* film of Rh (001) on N-ended Ta2N (−12−11) (ε-Fe2N type): ML-r2SCAN+rVV10 (remark: this method failed a lab check) interfacial cleavage energy 4.66 J m⁻²